Q: What does ML-HSE06 + spin-orbit coupling give for the GaAs1−xPx (x = 0.125)–In0.125Ga0.875As0.25P0.75 heterointerface on GaAs(001) (remark: this method failed a lab check)?
A: The hole barrier from the first layer into the second is 0.20 eV.

Q: What does ML-r2SCAN+rVV10 give for BaCa3B2Se2S5 (space group Cc, no. 9)?
A: The bulk modulus is 42.8 GPa.

Q: What does ML-r2SCAN+rVV10 give for amorphous Ge55Ca28Mn17 oxide (remark: a learned potential made the glass)?
A: The density is 4.03 g/cm³.

Task: estimate the ML-RPBE result for the (11-21) surface of La3RuV2Ga3 (space group P-62m, no. 189).
Answer: adsorption energy of H by RPBE -0.74 eV

Q: What does ML-r2SCAN give for largely disordered Mg3Zr on amorphous HfO2 (remark: a learned potential made the glass)?
A: The unrelaxed work of separation is 2.60 J/m².

Q: What does ML-r2SCAN+rVV10 give for a-Y20Si49As31 (remark: a learned potential made the glass)?
A: The Young's modulus is 74 GPa.

Task: estimate the ML-HSE06 + spin-orbit coupling result for the InxGa1−xAs (x = 0.125)–In0.125Al0.875As0.0625P0.9375 heterointerface on Hg0.6875Zn0.3125Se(001) (remark: this method failed a lab check).
Answer: electron barrier from the first layer into the second 0.34 eV

Q: What does an ML model of a learned potential give for a-Sr0.56Si0.27Ta0.17O1.206N0.213?
A: The density is 4.72 g/cm³.

Q: What does an ML model of a dielectric-dependent hybrid + spin-orbit coupling give for the SrZrO3–CaZrxTi1−xO3 (x = 0.75) heterointerface on Sr0.5Pb0.5ZrO3(001) (remark: this method failed a lab check)?
A: The hole barrier from the first layer into the second is -0.27 eV.

Q: What does ML-r2SCAN give for ZrOS (space group P4/nmm, no. 129)?
A: The bulk modulus is 182 GPa.

Q: What does ML-r2SCAN+rVV10 with HSE06 band edges give for Ag(001) in contact with Sn-terminated orthorhombic perovskite-type SrSnO3(010)?
A: The electron barrier is 0.96 eV.

Q: What does ML-r2SCAN+rVV10 with HSE06 band edges give for the rhombohedral YOF(0001)/rhombohedral MgTiO3(01-12) heterointerface?
A: The valence offset (film less substrate) is -0.10 eV.

Task: estimate the ML-HSE06 result for Cu2PSe3 (space group Imm2).
Answer: estimated band gap 0.00 eV

Q: What does an ML model of a learned potential give for a-Ge20Si5Sb10S65?
A: The density is 2.71 g/cm³.

Task: estimate the ML-r2SCAN result for a dilute Rh solute in Cu (space group Fm-3m).
Answer: heat of solution from its element 0.00 eV

Task: estimate the ML-r2SCAN result for the (001) surface of CaMn4Ga8 (space group I4/mmm, no. 139).
Answer: surface energy 1.05 J/m2

Q: What does ML-r2SCAN+rVV10 give for a neutral Y vacancy in YAlS3 (space group Ama2) (Y-rich)?
A: The formation energy is 9.16 eV.

Task: estimate the ML-r2SCAN+rVV10 result for the (20-1) surface of Rb4Na2Ca2Cd4C6O21 (space group P-1).
Answer: ionization potential 4.93 eV

Q: What does ML-r2SCAN+rVV10 give for ordered Hg0.4Zn0.6Te (space group P-4m2, no. 115)?
A: The formation energy is -0.36 eV/atom.

Q: What does ML-HSE06 + spin-orbit coupling give for the GaAs1−xSbx (x = 0.3125)–Si1−xGex (x = 0.84375) heterointerface on GaAs(110) (remark: this method failed a lab check)?
A: The hole barrier from the first layer into the second is -0.01 eV.

Task: estimate the ML-HSE06 result for fluorine on the selenium site in ordered In0.25Ga1.75Se5 (space group Cm, no. 8) (remark: further charges may be stable).
Answer: transition level above valence band (+1/0) 1.04 eV

Q: What does ML-r2SCAN give for Ba2CaMoO6 (space group Fm-3m)?
A: The electronic permittivity is 4.44.

Q: What does ML-r2SCAN give for the (10-11) surface of Mo2Re2C3 (space group P-6m2, no. 187)?
A: The surface energy is 3.62 J/m2.

Q: What does ML-r2SCAN+rVV10 give for C10H22MgN4O16Sb4 (space group P-1, no. 2)?
A: The electron effective mass is 4.4 m_e.